Co2ZrIn (Fm-3m), (100) surface by an ML model of the study of adsorption in HSE06+D4 (starting from r2SCAN+rVV10's structures) → energy of adsorption of hydrogen from D4-corrected HSE06 -0.95 eV